- nickel titanium arsenide (NiTi3As6) (R-3), (11-26) surface: ML-r2SCAN E_vac − EF 4.74 eV
- non-crystalline Ga–Sn–Si–In–O (12 at.% Ga, 9.9 at.% Sn, 7.7 at.% Si, 6.9 at.% In and 63.5 at.% O): ML-r2SCAN+rVV10 (remark: a learned potential made the glass) volumetric mass density 5.31 g/cm³
- W (Pm-3n), dilute Cu solute: ML-r2SCAN solution energy relative to the elemental solute 1.23 eV
- Pm-3m Na3OCl(100) on P21/c SrNb2O6(010), fit 2: ML-r2SCAN+rVV10 with HSE06 band edges hole barrier from Na3OCl into SrNb2O6 0.86 eV
- cesium copper hafnium oxide (CsCuHfO3) (Pnma): ML-r2SCAN modulus of rigidity (G) 23.4 GPa
- yttrium gallium oxide (Y3GaO6) (Cmc21): ML-DD-RSH-CAM estimated band-gap energy 6.92 eV
- potassium barium bromide (K2BaBr6) (Immm): ML-HSE06 estimated band-gap energy 2.67 eV
- titanium aluminum gallium silicide (Ti8Al2Ga2Si5) (P63mc), (0001) surface: ML-r2SCAN H adsorption energy (r2SCAN) -0.88 eV
- MgZnAl2 (I4/mmm), neutral Zn vacancy, Zn-rich: ML-r2SCAN ΔEf 0.34 eV
- Zn2TeS (P3m1), interstitial Te, in the growth that favours it most: ML-r2SCAN+rVV10 with HSE06 band edges (remark: further charges may be stable) defect formation energy at mid-gap 2.40 eV
- rubidium aluminum fluoride (Rb3AlF6) (P21212), temp. 300 K: ML-r2SCAN isotopically pure lattice thermal conductivity 0.81 W/m-K
- Fd-3m C(100) on P-3m1 ThCu2P2(10-11): ML-r2SCAN+rVV10 with HSE06 band edges hole barrier from C into ThCu2P2 -0.93 eV
- LiZnSn (F-43m), (210) surface: ML-r2SCAN adsorption energy of SH calculated with the r²SCAN functional -1.18 eV
- intermetallic Ca2Y3Mg2 (Cmmm): ML-r2SCAN bulk modulus B0 30.1 GPa
- BiCo(PO4)2 (P-3m1), neutral Co monovacancy (V_Co), Co-rich chemical potentials: ML-r2SCAN ΔEf 6.27 eV
- cubic Mg3NF3(100) covered by 1T-PtTe2(0001): ML-r2SCAN+rVV10 with HSE06 band edges (remark: this method failed a lab check) n-type barrier height 3.54 eV
- Ba2ErSbO6(100) surface (Fm-3m), from the bulk band edges: ML-HSE06 (remark: 4f levels left out) IP 5.65 eV
- foordite SnNb2O6, O monovacancy (V_O): ML-r2SCAN with HSE06 band edges (remark: further charges may be stable) (0/+) thermodynamic transition level above the valence band edge 1.90 eV
- non-crystalline La–Hf–O–N (38.8 at.% La, 4.3 at.% Hf, 37 at.% O and 19.9 at.% N): ML-r2SCAN with HSE06's shift (remark: a learned potential made the glass; this method failed a lab check) estimated band gap energy by the Tauc method 2.90 eV
- amorphous Sb79Ta21 oxide: ML-r2SCAN (remark: a learned potential made the glass) estimated Eg including tail states 2.65 eV
- Dy3Se2 (R-3m), (11-20) surface: ML-r2SCAN+rVV10 surface energy γ 1.09 J/m^2
- Ca3SiO5 (P4/ncc), Ca monovacancy (V_Ca): ML-r2SCAN with HSE06 band edges (remark: further charges may be stable) (-/0) thermodynamic transition level above the valence band edge 1.09 eV
- Ge2OF5 (C2/m): ML-r2SCAN hole mass 2.63 m_e
- Ba2Te2S5 (P-1): ML-r2SCAN+rVV10 electron effective mass 0.66 m_e
- LiCa2GaSnAs3Pd6(110) surface (Fm-3m): ML-RPBE DFT-RPBE adsorption energy E_ads of H -0.20 eV
- non-crystalline GeAs (atomic ratio Ge:As = 68:32): an ML model of a learned potential volumetric mass density 4.89 g/cm³
- trigonal SnS2(0001)/monoclinic HfZrO4(001) [ferroelectric hafnia (100)] heterointerface: ML-r2SCAN+rVV10 with HSE06 band edges hole barrier from SnS2 into HfZrO4 1.13 eV
- bilayer CrP2S7: ML-r2SCAN+rVV10 (remark: this method failed a lab check) work of adhesion (Wad) 0.222 J/m^2
- Si3O4 (P42/mbc), O monovacancy (V_O), under the most favorable growth conditions for the defect: ML-r2SCAN with HSE06 band edges (remark: further charges may be stable) defect formation energy at mid-gap 2.05 eV
- BeAlBO4 (Pnma): ML-r2SCAN ε∞ (r2SCAN) 2.98
- tin iridium oxide (SnIr2O7) (Cmc21), neutral O monovacancy (V_O), O-rich chemical potentials: ML-r2SCAN ΔEf 1.96 eV
- non-crystalline Al–La–O–N (30.7 at.% Al, 12.5 at.% La, 40.9 at.% O and 15.9 at.% N): ML-r2SCAN+rVV10 (remark: a learned potential made the glass) energy of formation ΔEf -2.80 eV atom⁻¹